Surrogate-model predictions

{"compound": "LaInO3(100)–Na(110) interface", "method": "surrogate r2SCAN+rVV10", "remark": "this method failed a lab check: a work of adhesion's change between two substrates", "ideal work of separation (W_sep) [J/m2]": 1.16}
{"compound": "hexagonal WN(10-12)/trigonal Sc2C(10-10) junction", "method": "surrogate r2SCAN+rVV10", "separation work [J/m2]": 4.8}
{"compound": "orthorhombic BaPd(111)/orthorhombic Ru5Si3(100) junction", "method": "surrogate r2SCAN+rVV10", "separation work [J/m2]": 2.51}
{"compound": "tetragonal Ta4N5(001)/cubic BAs(100) junction", "method": "surrogate r2SCAN+rVV10", "remark": "this method failed a lab check: work of separation", "separation work [J/m2]": 2.47}
{"compound": "tetragonal LuPO4(100)/TiO2(100) (P42/mnm) junction", "method": "surrogate r2SCAN+rVV10", "separation work [J/m2]": 0.46}
{"compound": "R-3m CaCN2(11-20) on F-43m ThNiSn(110)", "method": "surrogate r2SCAN+rVV10", "separation work [J/m2]": 1.42}
{"compound": "orthorhombic HfSi(210)/tetragonal Nb3Si(100) junction", "method": "surrogate r2SCAN+rVV10", "separation work [J/m2]": 3.7}
{"compound": "cubic TiIr3(100)/tetragonal Hf2Si(211) junction", "method": "surrogate r2SCAN+rVV10", "separation work [J/m2]": 5.65}
{"compound": "Li(110) on CaWO4(001) (scheelite structure)", "method": "surrogate r2SCAN+rVV10", "remark": "this method failed a lab check: a work of adhesion's change between two substrates", "ideal work of separation (W_sep) [J/m2]": 1.01}
{"compound": "Im-3m W(110) on Pm-3m ErMg(111)", "method": "surrogate r2SCAN+rVV10", "separation work [J/m2]": 3.26}
{"compound": "B2 TiRe(100)/monoclinic TaON(111) junction", "method": "surrogate r2SCAN+rVV10", "remark": "this method failed a lab check: work of separation", "separation work [J/m2]": 2.84}
{"compound": "Cu(001) on NiSi(210) (MnP structure)", "method": "surrogate r2SCAN+rVV10", "remark": "this method has passed no lab check, and failed one on pairs that react", "ideal work of separation (W_sep) [J/m2]": 3.04}